Surrogate-model predictions

surrogate r2SCAN+rVV10 predicts that hexagonal Be (10-10) deposited on monoclinic NbSb2 (10-1) has a work of separation of 1.3 J/m².
surrogate r2SCAN+rVV10 gives cubic LuPd (110) deposited on rhombohedral NaScO2 (10-14) (remark: this method failed a lab check: work of separation) a work of separation of 1.3 J/m².
surrogate r2SCAN+rVV10 gives Pnma MoGe2(001) on Fm-3m Cu(100) a work of separation of 3 J/m².
surrogate r2SCAN+rVV10 predicts that tetragonal NbPd3 (112) deposited on hexagonal TaS2 (0001) has a work of separation of 2 J/m².